Estimated by a model fitted to DFT

compound & method & work of separation (WoS) [J m-2] \\
\hline
hafnium oxide (010) (Pbca) on a SrCu$_{2}$O$_{2}$(100) substrate & ML-estimated r²SCAN+rVV10 & 1.8 \\